Surrogate-model predictions for real and hypothetical materials (not simulated directly)

SrCe3Ti2In2O12 (space group P-1) was studied in ML-HSE, where its estimated VBM–CBM gap equals 0.38 eV.

Within ML-GW (G0W0@HSE06), BaCuAgGeTeSe3 (space group Cm, no. 8) is found to have an estimated VBM–CBM gap of 1.15 eV.

C28H24CoN6O8 (space group P-1, no. 2) was studied in ML-HSE, where its estimated VBM–CBM gap equals 3.31 eV.

Within ML-HSE, In2(HVO3)3 (space group P63/m) is found to have an estimated VBM–CBM gap of 4.56 eV.

Within ML-HSE, ZnHfTa2O8 (space group P63) is found to have an estimated VBM–CBM gap of 5.36 eV.

Within ML-HSE, Li2Sn(OH)6·2H2O (space group P21/c, no. 14) is found to have an estimated VBM–CBM gap of 6.04 eV.

Rb2VOF5 (space group I4mm, no. 107) was studied in ML-HSE, where its estimated VBM–CBM gap equals 4.92 eV.

C6S4Br4 (space group P-1) was studied in ML-HSE, where its estimated VBM–CBM gap equals 2.50 eV.

NpHSeTe (space group R3m, no. 160) was studied in ML-HSE, where its estimated VBM–CBM gap equals 1.50 eV.

VCoTe4 (space group Pmn21, no. 31) was studied in ML-HSE, where its estimated VBM–CBM gap equals 0.00 eV.

YbF (space group P4/nmm, no. 129) was studied in ML-HSE, where its estimated VBM–CBM gap equals 0.08 eV.

Within ML-evGW0, Al4SeS3 (space group Pmn21, no. 31) is found to have an estimated VBM–CBM gap of 2.93 eV.

Within ML-HSE, NiTiF6 (space group R-3, no. 148) is found to have an estimated VBM–CBM gap of 5.15 eV.

Ga2Ag3Sb3Se9 (space group R3m, no. 160) was studied in ML-GW (G0W0@HSE06), where its estimated VBM–CBM gap equals 1.18 eV.

Within ML-HSE, Ba2Ca12Si7 (space group R3m, no. 160) is found to have an estimated VBM–CBM gap of 0.75 eV.

Ca4GaAs4 (space group R32, no. 155) was studied in ML-HSE, where its estimated VBM–CBM gap equals 0.00 eV.

Within ML-DD-RSH-CAM with spin-orbit coupling, CsGaSi4Se10 (space group I-4) is found to have an estimated VBM–CBM gap of 4.38 eV.

Zn2Ni2O5 (space group Cm, no. 8) was studied in ML-HSE, where its estimated VBM–CBM gap equals 1.26 eV.

NH4AsO2(HPO4) (space group P21, no. 4) was studied in ML-HSE, where its estimated VBM–CBM gap equals 6.30 eV.

Within ML-HSE, Li2B2Se5 (space group C2/c, no. 15) is found to have an estimated VBM–CBM gap of 2.52 eV.

Within ML-HSE, CsNdSe2 (space group R-3m, no. 166) (remark: 4f levels left out) is found to have an estimated VBM–CBM gap of 2.57 eV.

Within ML-HSE, GdV2O6(IO3) (space group Pbcm, no. 57) is found to have an estimated VBM–CBM gap of 3.91 eV.

LiBC2O6 (space group I-42d, no. 122) was studied in ML-HSE, where its estimated VBM–CBM gap equals 7.84 eV.

Within ML-HSE, Cs2Mn2CrBiF12 (space group Cm) is found to have an estimated VBM–CBM gap of 4.25 eV.